Estimated by a model fitted to DFT

ML-HSE06 run on rock-salt MgO, Se_O + V_O complex [-2] finished: kinetic barrier to long-range diffusion = 5.21 eV
ML-predicted HSE06 run on ferroelectric orthorhombic HfO2, nearest-neighbour pair of substitutional Na on the Hf site and Zr on the Hf sublattice (remark: shallow levels aren't counted) finished: transition level below conduction band (+1/0) = 5.4 eV
estimated HSE06 run on wurtzite BeO (P63mc), W_Be-N_i pair finished: binding energy (positive if they attract) (between neutral defects) = 4.81 eV
ML-predicted HSE06 run on zircon, ZrSiO4, F on O's site next to Mg on Zr's site finished: Fermi-level-dependent binding energy at mid-gap = 1.23 eV
ML-predicted HSE06 run on wurtzite AlN, tin at an aluminum site beside a manganese atom occupying an aluminum site finished: energy gain upon Mn_Al(-1) + Sn_Al(+1) → Mn_Al–Sn_Al(0) = 0.61 eV
surrogate HSE06 run on 4H-SiC, B at a C site paired with a F atom occupying a C site finished: binding energy with the Fermi level at the conduction band's bottom = 0.6 eV
surrogate HSE06 run on quartz-type GeO2, nearest-neighbor pair of lithium on the germanium site and a hafnium atom occupying a germanium site finished: binding energy of the pair in charge state -1 = 1.08 eV
estimated HSE06 run on zinc-blende SiGe (F-43m), Mn on Si's site next to interstitial O, an ordered alloy finished: fixed-charge binding energy (q = 0) = 0.43 eV
ML-estimated HSE06 run on diamond cubic Si (Fd-3m), Au on the Si site paired with a Zn_Si substitution (remark: shallow levels aren't counted) finished: ε(0/-1) − E_V = 0.38 eV
ML-HSE06 run on cubic ZnSe, N_Se-Nb_Zn complex finished: binding energy (positive if they attract) (N_Se(-1) + Nb_Zn(+1) → N_Se–Nb_Zn(0)) = 0.82 eV
ML-predicted HSE06 run on monoclinic Ga2O3, C on O's site next to Cd on Ga's site finished: binding energy of the -1 complex = -0.33 eV
surrogate HSE06 run on Ge (Fd-3m), copper migration by the vacancy mechanism, diamond-cubic, on Ge's site, paired with a vacancy of Ge, charge +1 finished: migration barrier = 0.87 eV
ML-HSE06 run on rhombohedral LaAlO3, Na occupying one Al site next to Hf at a site normally held by La finished: charge-conserving binding energy for Hf_La(+1) + Na_Al(0) → Hf_La–Na_Al(+1) = 0.68 eV
estimated HSE06 run on monoclinic ZrO2 (P21/c), complex of Sn replacing a Zr atom and substitutional Sn on the Zr sublattice finished: reaction energy gain for Sn_Zr(-2) + Sn_Zr(0) → Sn_Zr–Sn_Zr(-2) = 0.2 eV
estimated HSE06 run on θ-Al2O3, Zr on Al's site next to interstitial Ni (remark: shallow levels aren't counted) finished: thermodynamic charge transition level (+2/+1) from the valence band = 2.85 eV
ML-estimated HSE06 run on wurtzite GaN (P63mc), interstitial Li next to a single Mo atom replacing Ga finished: binding energy for Mo_Ga(+3) + Li_i(+1) → Mo_Ga–Li_i(+4) = -1.35 eV